Learned estimates of DFT results

ML-r2SCAN+rVV10 with HSE06 band edges predicts that P on In's site in SrCa2In2P4 (space group Pnnm) (in the growth that favours it most) (remark: further charges may be stable) has a defect formation energy at mid-gap of 1.6 eV.
ML-r2SCAN predicts that the neutral point defect Va_{Y} in YZn₆Ge₆ (space group P6/mmm) (Y-rich) has an E_f of 2.7 eV.